Rough figures, taken from calculations and perturbed at random.

The segregation energy at the most favourable site that approximate DFT (r2SCAN) assigns to Ir with Ga in solid solution (400 K) is -0.96 eV.
The approximate DFT (r2SCAN) data give the 3D migration barrier for diffusion of the Na_Zn-V_Zn complex in ZnSe (F-43m, zinc-blende, triply negative) (remark: The guest and the vacancy have formal charges of one sign, so they may repel, and be kept together only by the definition; In r2SCAN a form with the empty site further from the guest, or the host further rearranged, lies up to 0.2 eV below the lowest compact form; The r2SCAN search in 128 sites also met a path whose top is at only about 1.0 eV) as about 0.7 eV.
Estimated pair binding energy (Mg_Hf (q = 0) + Y_Zr (q = -1) → (Mg_Hf-Y_Zr) (q = -1), energy cost of separating the pair) for Mg_Hf–Y_Zr in ordered Hf0.5Zr0.5O2 (Pc, an ordered alloy) (remark: the host may rearrange around Mg_Hf(0)) (approximate PBE0): 0.4 eV.
Checked the approximate hybrid DFT (HSE06) trap depth Ec − Et (0/1−) for Cl on C's site next to P on C's site in 4H-SiC (P63mc) and got about 0.14 eV.
Question: For zinc occupying Ge or Si lattice sites at the interface of Si0.5Ge0.5 on (110)-oriented silicon (1.19×10¹⁴ per cm²) (remark: the alloy is an ordered stand-in), what is the energy change on moving the impurity from the main interface site to the Si site in the second atomic layer of Si0.5Ge0.5 in approximate hybrid DFT (HSE06)? Answer: about 0.00 eV.
The approximate DFT (r2SCAN) result for the diffusion activation energy Q of diffusion of the Co_Nb-V_Nb complex in Nb (Im-3m, bcc) is about 4.1 eV.
The entry for Ga_Al–Mg_Al in sapphire (Al2O3) records the approximate hybrid DFT (HSE06) trap depth Ec − Et (0/1−) as 7.60 eV.
According to approximate dielectric-dependent hybrid with spin–orbit coupling, the valence band offset ΔEv (positive if lower in NaTa0.75Nb0.25O3) for BaTiO3/NaTa0.75Nb0.25O3 on BaTiO3(001) equals about 0.41 eV.
Approximate dielectric-dependent hybrid with spin–orbit coupling conduction band offset ΔEc (positive if lower in NaTa0.75Sb0.25O3) for the interface of NaSb0.25Ta0.75O3 with KSb0.25Ta0.75O3, coherently strained to (001)-oriented KTa0.75Sb0.25O3 (remark: this method failed a lab check: barrier for electrons): -0.41 eV.
For thallium occupying Ge or Si lattice sites at the interface of Si0.75Ge0.25 on (001)-oriented silicon (1.69×10¹⁴ per cm²) (remark: the alloy is an ordered stand-in), we find the approximate DFT (r2SCAN) partition energy ΔE_part (Si0.75Ge0.25 − Si) to be about -0.16 eV.
Within the approximate DFT (r2SCAN) approximation, the lowest obtained energy ΔE_min at 4.02 Å defect spacing and charge 0, measured from the closest-pair configuration for F on O's site next to La on Hf's site in HfO2 (Pca21) takes the value about 0.22 eV.
The approximate DFT (r2SCAN) Gibbs free energy of grain boundary segregation for Mo with Sr in solid solution (800 K) is about -2.1 eV.
